Estimated by a model fitted to DFT

With ML-predicted r²SCAN+rVV10, we obtain for a film of Co₂MnSi(111) on CaO(100) (remark: this method failed a lab check: work of separation) a work of separation of 1.36 J/m². Calculations on a film of Ba₂ZnN₂(110) on SrIn₂P₂(0001) with ML-predicted r²SCAN+rVV10 yield a work of separation of 1.4 J/m². Calculations on a film of Cu₃NbS₄(110) on LaGaO₃(100) with ML-predicted r²SCAN+rVV10 yield a work of separation of 1.19 J/m². With ML-predicted r²SCAN+rVV10, we obtain for a film of YSi(111) on Mn₃Ga(001) a work of separation of 2.44 J/m².